According to ML-r2SCAN+rVV10 with HSE06 band edges, orthorhombic YAlO3 (100) deposited on cubic YN (100) has a valence band step from YN to YAlO3 of -3.45 eV.